Learned estimates of DFT results for real and hypothetical materials (not calculations).

* Cs2NaRh(CN)6 (P21/c), (010) surface, from the bulk band edges: ML-DFT-r2SCAN ionization energy 8.1 eV
* Ti3WN6 (Cmc21), (110) surface, from the bulk band edges: ML-DFT-HSE06 ionization energy 6.4 eV
* Ge-Se-Sn glass (38 at.% Se and 22 at.% Sn, balance Ge): ML-r²SCAN+rVV10 (remark: a learned potential made the glass) E-modulus 38 GPa
* V4ZrS8 (P6_3/mmc, hexagonal): ML-DFT-r2SCAN (remark: without LO-TO splitting) highest-frequency Γ mode without LO–TO splitting 436 cm-1
* cubic ZnS(111)A/hexagonal MoTe2(0001): ML-r²SCAN+rVV10 with HSE06 band edges band offset VBM(ZnS) − VBM(MoTe2) -0.4 eV
* Ta4AlSc3O16 (P-1, triclinic), absolute temperature 300 K: ML-r²SCAN+rVV10 isotopically pure lattice thermal conductivity 6 W/mK
* Be2GeSiAs4 (I-4), at 300 K: ML-r²SCAN+rVV10 isotopically pure lattice thermal conductivity 68 W/mK
* Mn2CrVTe6 (R3): ML-r²SCAN+rVV10 E_f -0.5 eV per atom
* Si-Se-In glass (46 at.% Se and 5 at.% In, balance Si): ML-r²SCAN with HSE06's shift (remark: a learned potential made the glass; this method failed a lab check) predicted E_g (Tauc) 1.7 eV
* BaPbCr2O5 (Pnma), at 300 K: ML-r²SCAN+U isotopically pure lattice thermal conductivity 2.8 W/mK
* ReHfK2O6 (P-6m2, hexagonal): ML-DFT-r2SCAN (remark: without LO-TO splitting) highest-frequency Γ mode without LO–TO splitting 876 cm-1
* CdAs4H8Cl2 (C2/m): ML-r²SCAN+rVV10 and HSE06 static dielectric constant ε_0 6.4
* Hg3Ac2O6 (C2/m, monoclinic): ML-DFT-r2SCAN predicted energy gap 2.6 eV
* interface between TiZn2 and 3C-SiC(100): ML-DFT-r2SCAN interface energy 1.7 J/m2
* Zn3Ni2SF18 (Cc): ML-r²SCAN+rVV10 E_f -2.1 eV per atom
* V (Fm-3m, cubic), dilute-limit Ru incorporation: ML-DFT-r2SCAN solution energy referenced to the solute's elemental chemical potential -1.2 eV
* interface between YPt2 and InP(100): ML-r²SCAN with HSE06 band edges (remark: this method failed a lab check) electron Schottky barrier 0.1 eV
* Ni3LaGe2 (Imma, orthorhombic): ML-DFT-r2SCAN shear modulus G 50 GPa
* P63/mmc WB2(0001) on P4/nmm PrOBr(001): ML-r²SCAN+rVV10 (remark: this method failed a lab check) ideal work of separation (W_sep) 0.7 J/m2
* junction between In0.5625Ga0.4375As0.125Sb0.875 and Al0.5Ga0.5As0.25Sb0.75, (001) orientation, at the in-plane lattice constant of InAs: ML-HSE06+SOC (remark: this method failed a lab check) band offset VBM(In0.5625Ga0.4375As0.125Sb0.875) − VBM(Al0.5Ga0.5As0.25Sb0.75) 0.4 eV
* Sn2ZnMgAs4 (I-4, tetragonal), Cr incorporated on the Zn sublattice: ML-r²SCAN+rVV10 with HSE06 band edges (remark: further charges may be stable) donor level (+1/0) above E_v 0.3 eV
* BeAsS (Pnma, orthorhombic): ML-r²SCAN+rVV10 (remark: without LO-TO splitting) highest-frequency Γ mode without LO–TO splitting 660 cm-1
* Pd5AgAu3Ga (P4/nmm), (100) surface: ML-DFT-r2SCAN work function Φ 4.8 eV
* CaMg2Sb2 (P-3m1), Sb vacancy: ML-DD-RSH-CAM (remark: further charges may be stable) donor level (+1/0) above E_v 1.4 eV
* Bi4Ho5Se(110) surface (I4/mmm, tetragonal): ML-r²SCAN+rVV10 work function Φ 3.6 eV
* AlAs0.5625Sb0.4375/ZnSe0.25Te0.75 on InP(001): ML-HSE06+SOC (remark: this method failed a lab check) band offset CBM(ZnSe0.25Te0.75) − CBM(AlAs0.5625Sb0.4375) 0.1 eV
* Mo6Bi3YPr2O27 (P2_1, monoclinic), O monovacancy: ML-r²SCAN with HSE06 band edges (remark: further charges may be stable; 4f levels left out) donor level (+1/0) above E_v 3.8 eV
* Cu5Se3(100) surface (I4/mmm, tetragonal): ML-r²SCAN+rVV10 surface energy γ 0.4 J/m2
* TiHf2GeO8 (I-42m, tetragonal): ML-DFT-r2SCAN clamped-ion dielectric permittivity ε(∞) 5.0
* CuBaO2Br (Cmcm, orthorhombic): ML-DFT-HSE06 predicted energy gap 2.7 eV
* PbPtZn2Mg2O8 (Immm, orthorhombic), neutral O monovacancy, O-rich chemical potentials: ML-DFT-HSE06 energy of formation 2.4 eV
* monolayer GaSe on Ti2CCl2: ML-r²SCAN+rVV10 with HSE06 band edges (remark: this method failed a lab check) electron Schottky barrier 1.4 eV